KTiClO6 (F-43m) | ML-DFT-HSE06 | predicted E_gap with SO coupling 3.77 eV
Mo2SeO3 (P3m1), Se on O's site, in the growth that favours it most | ML-r²SCAN+rVV10 with HSE06 band edges (remark: further charges may be stable) | formation energy E_f of the defect with charge -1 for a Fermi level at the top of the valence band 2.55 eV
Al1 Be1 Cr1 O4 (Pnma) | ML-r²SCAN+U | splitting between the top valence band and the next same-spin band 0.005 eV
Ir1 La2 Zn2 (Pm) | ML-DFT-r2SCAN | 450 nm reflectance 49.2 %